ML-DFT-r2SCAN predicts that Ti8CuHgBi2Pt (space group I-4m2) has a bulk modulus of 120 GPa.
ML-DFT-r2SCAN predicts that Cu$_{5}$OFe$_{5}$ (space group C2/m, No. 12) has a plasma frequency of 4.07 eV.
ML-DFT-r2SCAN predicts that Li2Ir2O5 (space group P21/c) has a predicted band gap of 0.00 eV.
ML-r²SCAN with HSE06's shift gives amorphous silicon phosphorus boron zinc oxide (Si$_{0.41}$P$_{0.27}$B$_{0.24}$Zn$_{0.08}$O$_{1.935}$) (remark: a learned potential made the glass; this method failed a lab check) a predicted Tauc gap of 6.77 eV.
ML-r²SCAN+rVV10 gives C8H6Br2Cu2N4 (space group P21/c) a shear modulus of 7.6 GPa.
ML-DFT-r2SCAN gives Pt$_{2}$CoMn (space group P4/mmm, No. 123) a bulk modulus of 197 GPa.
ML-DFT-r2SCAN predicts that RuAs3O9 (space group P-1) has a predicted band gap of 0.74 eV.
ML-DFT-r2SCAN gives ZrCuLuS$_{4}$ (space group Imma, No. 74) (remark: without LO-TO splitting) a top optical phonon of 356 cm-1.
ML-r²SCAN+U gives Mo$_{5}$FeMg$_{4}$Ca$_{10}$O$_{30}$ (space group P-1, No. 2) a mean electron mass of 2.9 m_e.
ML-DFT-r2SCAN predicts that Re$_{2}$Mg$_{2}$La (space group I4/mmm, No. 139) has a bulk modulus of 82 GPa.
ML-r²SCAN+rVV10 predicts that SnLi$_{2}$Te$_{3}$ (space group Cmc2$_{1}$, No. 36) has an energy of formation of -0.65 eV/atom.
ML-DFT-r2SCAN predicts that Rh$_{2}$ZrMg$_{3}$ (space group Amm2, No. 38) has a predicted band gap of 0.00 eV.
ML-DFT-r2SCAN predicts that Ni alloyed with F (T = 400 K) has a free energy of segregation to grain boundaries of -1.49 eV.
ML-DFT-r2SCAN predicts that Nb$_{2}$Ca$_{2}$O$_{7}$ (space group C2/m, No. 12) (at T = 300 K) has an isotopically pure lattice thermal conductivity of 4.8 W/(m K).
ML-r²SCAN+rVV10 gives ordered Si$_{0.75}$Ge$_{0.25}$Te (space group I4$_{1}$md, No. 109) a mean linear thermal expansion at 300 K of 14.8 ppm/K.
ML-r²SCAN+rVV10 with HSE06 band edges predicts that FeAs$_{2}$(101)/AgAlS$_{2}$(101) has a valence offset (film less substrate) of 1.09 eV.
ML-DD-RSH-CAM predicts that V$_{\mathrm{Se}}$ in ZnCa$_{2}$Se$_{3}$ (space group Cc, No. 9) (remark: further charges may be stable) has a transition level above valence band (0/-1) of 3.71 eV.
ML-r²SCAN and r²SCAN+rVV10 predicts that Zn$_{2}$Ba$_{2}$P$_{3}$ (space group C2/m, No. 12) has an electronic permittivity of 10.3.
ML-DFT-r2SCAN predicts that Pt$_{5}$CuS$_{10}$ (space group P-1, No. 2) has an energy of formation of -0.40 eV/atom.
ML-DFT-r2SCAN predicts that an isolated Sc impurity in Ir (space group Fm-3m, No. 225) has a heat of solution from its element of -2.41 eV.
ML-r²SCAN+rVV10 gives Pd(111) on YOF(0001) (rhombohedral oxyfluoride structure) (remark: this method failed a lab check) a work of separation of 0.59 J/m².
ML-DFT-r2SCAN predicts that Nb$_{15}$Sc$_{6}$Y$_{4}$Ge$_{20}$ (space group P2$_{1}$/c, No. 14) has an energy of formation of -0.76 eV/atom.
ML-r²SCAN+rVV10 gives amorphous Al72Ba28 oxynitride with 82% N (remark: a learned potential made the glass) a Young's modulus of 108 GPa.
ML-r²SCAN+rVV10 predicts that amorphous tantalum aluminum niobium yttrium oxide (Ta$_{0.45}$Al$_{0.24}$Nb$_{0.21}$Y$_{0.1}$O$_{2.16}$) (remark: a learned potential made the glass) has a density of 5.94 g/cm³.